ML estimates for materials that may not exist (not calculations).

Within an ML model of the study of adsorption in HSE06 (starting from r²SCAN+rVV10's structures), the (110) face of V3Al2C in P4_132 is found to have an adsorption energy of CO by HSE06 of -2.36 eV.
Within ML-RPBE, the (2-1-13) surface of NdV3Cr15Ag2 in R-3 is found to have an adsorption energy of O by RPBE of -2.18 eV.